Estimated by a model fitted to DFT

1. P63mc CdSe(0001)B on Fm-3m PbS(111): ML-estimated r2SCAN+rVV10 work of separation per unit area 0.86 J/m2
2. Pm-3m TmAu(110) on Fm-3m NaCl(110): ML-estimated r2SCAN+rVV10 (remark: this method failed a lab check: work of separation) work of separation per unit area 0.68 J/m2
3. Pm-3m NbO(100) on P-62m CaAgP(10-10): ML-estimated r2SCAN+rVV10 (remark: this method failed a lab check: work of separation) work of separation per unit area 2.71 J/m2
4. film of hexagonal Cd(10-10) on 1:2 ordered perovskite Ba3MgNb2O9(10-12): ML-estimated r2SCAN+rVV10 (remark: this method failed a lab check: work of separation) work of separation per unit area 0.78 J/m2
5. film of tetragonal Nb5Ge3(101) on cubic TbHg(110): ML-estimated r2SCAN+rVV10 work of separation per unit area 2.73 J/m2
6. film of B3 BeTe(110) on half-Heusler ThNiSn(110): ML-estimated r2SCAN+rVV10 work of separation per unit area 1.09 J/m2
7. C2/m Ni3Sn4(001) on P6/mmm YCu5(11-21): ML-estimated r2SCAN+rVV10 work of separation per unit area 2.55 J/m2
8. Immm Sr2PdO3(001) on I-42d CuGaS2(110): ML-estimated r2SCAN+rVV10 work of separation per unit area 0.52 J/m2
9. film of monoclinic TaSb2(10-1) on orthorhombic SrSn(010): ML-estimated r2SCAN+rVV10 work of separation per unit area 0.96 J/m2
10. film of FeB-type ZrGe(001) on cubic SrTl(110): ML-estimated r2SCAN+rVV10 work of separation per unit area 1.44 J/m2
11. Cr(110) on SiC(110) (zinc blende structure): ML-estimated r2SCAN+rVV10 (remark: this method failed its lab check) interface separation energy 3.85 J/m2
12. film of A15 Nb3Te(110) on tetragonal CuGaS2(110): ML-estimated r2SCAN+rVV10 (remark: this method failed a lab check: work of separation) work of separation per unit area 3.08 J/m2
13. P63/mmc Tm(10-10) on P-62m TaN(10-11): ML-estimated r2SCAN+rVV10 work of separation per unit area 3.76 J/m2
14. P63/mmc LiO(11-20) on Pm-3m RbCaF3(110): ML-estimated r2SCAN+rVV10 work of separation per unit area 1.07 J/m2
15. Ta(110) on MgWO4(010): ML-estimated r2SCAN+rVV10 (remark: this method failed a lab check: a work of adhesion's change between two substrates) interface separation energy 1.69 J/m2
16. film of orthorhombic BiTi8O7(010) on tetragonal RbAgO(101): ML-estimated r2SCAN+rVV10 (remark: this method failed a lab check: work of separation) work of separation per unit area 1.06 J/m2
17. film of tetragonal Sn(100) on hexagonal HfB2(0001): ML-estimated r2SCAN+rVV10 work of separation per unit area 3.21 J/m2
18. film of cubic TaN(100) on hexagonal AuSn(10-11): ML-estimated r2SCAN+rVV10 work of separation per unit area 1.83 J/m2
19. film of CsCl-type YAg(100) on tetragonal Ba3SiO5(001): ML-estimated r2SCAN+rVV10 (remark: this method failed a lab check: work of separation) work of separation per unit area 1.26 J/m2
20. Fd-3m ZrMo2(111) on I4/mcm Hf2Ge(112): ML-estimated r2SCAN+rVV10 work of separation per unit area 5.29 J/m2
21. Fm-3m Cu(100) on P63/m Ti3Se4(11-20): ML-estimated r2SCAN+rVV10 work of separation per unit area 1.09 J/m2
22. film of cubic TmAu(111) on fcc Cu(100): ML-estimated r2SCAN+rVV10 work of separation per unit area 2.7 J/m2
23. film of Chevrel-phase Mo3Te4(11-20) on fcc Cu(111): ML-estimated r2SCAN+rVV10 work of separation per unit area 1.04 J/m2
24. film of hexagonal HfB2(11-20) on tetragonal TiGa3(001): ML-estimated r2SCAN+rVV10 work of separation per unit area 3.91 J/m2
25. film of hexagonal YSi2(10-11) on orthorhombic Sr2PdO3(101): ML-estimated r2SCAN+rVV10 (remark: this method failed a lab check: work of separation) work of separation per unit area 1.06 J/m2
26. Li(110) on MgAl2O4(001) (spinel structure): ML-estimated r2SCAN+rVV10 (remark: this method failed a lab check: a work of adhesion's change between two substrates) interface separation energy 0.93 J/m2
27. Pm-3m TbHg(100) on Pnma Ca3SiO(001): ML-estimated r2SCAN+rVV10 (remark: this method failed a lab check: work of separation) work of separation per unit area 1.56 J/m2
28. film of NaCl-type KH(110) on rhombohedral LaAlO3(01-12): ML-estimated r2SCAN+rVV10 work of separation per unit area 1.06 J/m2
29. film of tetragonal PbTiO3(100) on cubic ZnSe(100): ML-estimated r2SCAN+rVV10 work of separation per unit area 1.11 J/m2
30. film of tetragonal Si3Ge(110) [diamond structure (100)] on mullite-type Bi2Al4O9(001): ML-estimated r2SCAN+rVV10 work of separation per unit area 1.98 J/m2
31. film of hexagonal TiB2(10-11) on hexagonal YSi2(10-10): ML-estimated r2SCAN+rVV10 work of separation per unit area 2.42 J/m2
32. film of tetragonal FePt(001) on high-temperature BaSiO3(001): ML-estimated r2SCAN+rVV10 (remark: this method failed a lab check: work of separation) work of separation per unit area 0.82 J/m2